ML estimates for real and hypothetical materials (not simulated directly):

SrSi2B2O8 (space group P-1) by ML-r2SCAN (remark: without LO-TO splitting) → highest Γ-point phonon frequency 1183 1/cm
Ca4B6O12Se (space group I-43m) by ML-r2SCAN (remark: without LO-TO splitting) → highest Γ-point phonon frequency 1203 1/cm
Si3VSe3O (space group R3m) by ML-r2SCAN (remark: without LO-TO splitting) → highest Γ-point phonon frequency 836 1/cm
HfWO₄ (space group Cmmm, no. 65) by ML-r2SCAN+U (remark: without LO-TO splitting) → highest Γ-point phonon frequency 784 1/cm
ordered Mg₀.₅Hg₀.₅S (space group R3̄m, no. 166) by ML-r2SCAN (remark: without LO-TO splitting) → highest Γ-point phonon frequency 415 1/cm
Ho₃Mg₂H₃Cl₁₀ (space group P1̄, no. 2) by ML-r2SCAN+rVV10 (remark: without LO-TO splitting) → highest Γ-point phonon frequency 1540 1/cm
LiAsGe₃F₆ (space group C2/m, no. 12) by ML-r2SCAN+rVV10 (remark: without LO-TO splitting) → highest Γ-point phonon frequency 586 1/cm
BaSc2Tl4TiS12 (space group Pmmn) by ML-r2SCAN (remark: without LO-TO splitting) → highest Γ-point phonon frequency 395 1/cm
La3U6CrGeO24 (space group C2/c) by ML-r2SCAN+U (remark: without LO-TO splitting) → highest Γ-point phonon frequency 787 1/cm
NaHSeO4 (space group P21/c) by ML-r2SCAN (remark: without LO-TO splitting) → highest Γ-point phonon frequency 3200 1/cm
ordered Ga₀.₅Al₀.₅P (space group Pmmm, no. 47) by ML-r2SCANh (remark: without LO-TO splitting) → highest Γ-point phonon frequency 449 1/cm
K₂MoI₄O₁₄ (space group I4̄, no. 82) by ML-r2SCANh (remark: without LO-TO splitting) → highest Γ-point phonon frequency 912 1/cm